| compound | symmetry | functional | distance to the next valence band [eV] |
|---|---|---|---|
| monoclinic RhICl2 | C2/m | ML-r2SCAN+rVV10 | 0.274 |
| monoclinic Cs2TeSe3 | P2/m | ML-r2SCAN+rVV10 | 0.016 |
| TbMo2SbO9 | C2/c | ML-r²SCAN | 0.000 |
| triclinic BaCa2MnCl8 | P-1 | ML-r2SCAN+rVV10 | 0.098 |
| monoclinic BCl4 | C2/m | ML-r2SCAN+rVV10 | 0.041 |
| monoclinic K2TiOSe2 | C2/m | ML-r2SCAN+rVV10 | 0.068 |
| triclinic C9H13ClMg2O2 | P-1 | ML-r2SCAN+rVV10 | 0.031 |
| BeZrF6 | Pnma | ML-r²SCAN | 0.001 |
| cubic K3Y2BiSe6 | Pn-3m | ML-r2SCAN+rVV10 | 0.027 |
| monoclinic Y2TiH2F8 | P2_1/c | ML-r²SCAN | 0.002 |
| triclinic Al2SiC4S3N2 | P-1 | ML-r²SCAN | 0.085 |
| monoclinic Sr4AsI5 | C2/m | ML-r2SCAN+rVV10 | 0.129 |
| monoclinic Mg2PdTiO6 | C2 | ML-r²SCAN | 0.116 |
| monoclinic Na2MnGe2S6 | Cc | ML-r²SCAN | 0.004 |
| triclinic K8Rb2La2Br3Cl13 | P-1 | ML-r2SCAN+rVV10 | 0.002 |
| monoclinic C12H8Br2N4Pb | P2_1/c | ML-r2SCAN+rVV10 | 0.006 |
| monoclinic Na2CeMgSe4 | P2/m | ML-r²SCAN | 0.052 |
| C18H33N3O5 | P1 | ML-r2SCAN+rVV10 | 0.123 |
| orthorhombic PbCuO2I | Cmcm | ML-r²SCAN | 0.076 |
| Pb4SeCl6 | P63mc | ML-r2SCAN+rVV10 | 0.000 |
| trigonal CsBiTeO6 | P312 | ML-r²SCAN | 0.011 |
| Na3HPo | Pm-3m | ML-r²SCAN | 0.000 |
| Ag5IO6 | R-3c | ML-r²SCAN | 0.003 |
| rhombohedral Sb2Te2S | R3m | ML-r2SCAN+rVV10 | 0.657 |
| C10H21NO7W | P-1 | ML-r2SCAN+rVV10 | 0.016 |
| trigonal K3LiBe2F8 | P-3m1 | ML-r²SCAN | 0.000 |
| trigonal RbSiThBr6 | P-31c | ML-r2SCAN+rVV10 | 0.000 |
| orthorhombic GaAlP2S8 | P222 | ML-r2SCAN+rVV10 | 0.145 |
| monoclinic tetraarsenic pentasulfide | P2_1 | ML-r2SCAN+rVV10 | 0.050 |
| C5H4FN3O2 | Pnma | ML-r2SCAN+rVV10 | 0.001 |
| triclinic Sr3CaB8O16 | P-1 | ML-r²SCAN | 0.024 |
| monoclinic C18H12N6O4Zn | C2 | ML-r2SCAN+rVV10 | 0.009 |